Estimated by a model fitted to DFT

I4/mcm W2B(211) on a R-3m Cs2O(10-14) substrate; surrogate r²SCAN+rVV10 (remark: this method failed a lab check: work of separation); work of separation: 1.47 J m-2
P63/mmc NiSb(10-11) on Im-3m Nb(100); surrogate r²SCAN+rVV10; work of separation: 3.68 J m-2
I4/m Nb5Te4(100) on a Pnma Ni2Si(001) substrate; surrogate r²SCAN+rVV10; work of separation: 1.34 J m-2
Cmcm HfGe2(010) on a P4/nmm BiOCl(001) substrate; surrogate r²SCAN+rVV10 (remark: this method failed a lab check: work of separation); work of separation: 1.09 J m-2
P63/mmc Ti2GaC(0001) on a Pnma Pt2Ge3(100) substrate; surrogate r²SCAN+rVV10; work of separation: 4.38 J m-2
P42/mnm IrO2(101) on a P-3m1 TiS2(0001) substrate; surrogate r²SCAN+rVV10 (remark: this method failed a lab check: work of separation); work of separation: 0.41 J m-2
P63/mmc ScTe(10-13) on a C2/m ZnV2O6(201) substrate; surrogate r²SCAN+rVV10 (remark: this method failed a lab check: work of separation); work of separation: 2.77 J m-2
I4/m Nb5Se4(110) on a R-3m CdCN2(01-12) substrate; surrogate r²SCAN+rVV10 (remark: this method failed a lab check: work of separation); work of separation: 0.92 J m-2